Estimates, from a fitted model

Columns: ML-estimated polycrystalline Poisson's ratio; ML-estimated modulus of compression [GPa]
Mo5P3 0.29 242
Ta5GeC2 0.28 263
Ti2Cr3Bi3C2 0.27 87
Ba0.42Ni4Sb7.9Sn4.1 0.26 78
TiZn5 0.28 97
Zr2RhC 0.32 168
Sr2La6Al4Pb4O21 0.27 118
Cs4Pb9 0.30 13.5
Na2Si2Cd3S8 0.30 35.2
LiYb3I10 0.27 15.3
Sn0.34Ge0.66 0.24 64
AuGe4 0.34 84
Ti0.94Ge0.06 0.31 109
YbInSn 0.27 47.2
GdNb2Si2 0.23 124
Co2CuP2 0.31 166